# Values estimated by a neural network for materials that may not exist (not first-principles results)

amorphous tantalum strontium oxide (Sr/(Ta+Sr) = 0.3) / ML-r2SCAN+rVV10 (remark: a learned potential made the glass) / Young modulus: 75 GPa
SrSi$_{6}$N$_{8}$(100) (Imm2)/BaGeO$_{3}$(10-1) (C2/c) / ML-r2SCAN+rVV10 (remark: this method failed a lab check) / interfacial work of separation: 1.60 J m⁻²
tetragonal YF$_{2}$ [P4$_{2}$/mnm, no. 136], F/Y site exchange, charge: 0 / ML-r2SCAN meta-GGA / energy cost of swapping two nearby atoms: 3.84 eV
amorphous tantalum silicon zirconium oxide (Si/(Ta+Si+Zr) = 0.28, Zr/(Ta+Si+Zr) = 0.09) / ML-r2SCAN meta-GGA (remark: a learned potential made the glass) / ε(0): 12.8
CuInSe$_{2}$(110) (I-42d)/TeO$_{3}$(10-11) (R-3c) heterojunction / ML-r2SCAN+rVV10 with HSE06 band edges / hole barrier from CuInSe$_{2}$ into TeO$_{3}$: 2.57 eV
tetragonal LaBiSb [P4/nmm, no. 129] / ML-r2SCAN+rVV10 / free-carrier plasma frequency: 4.59 eV
amorphous N-Si-O (43 at.% Si and 9 at.% O, balance N, 2.838 g/cc) / ML-r2SCAN+rVV10 (remark: a learned potential made the glass) / ΔE$_{form}$: -1.26 eV/atom
trigonal MgAu$_{2}$Ge$_{2}$ [P-3m1, no. 164] / ML-HSE06 hybrid DFT / heat of formation: -0.13 eV/atom